# Neural-network predictions for possibly hypothetical materials (not simulated directly)

* Y2MnSnO6 (P21/c): ML-HSE06 refractive index n 2.0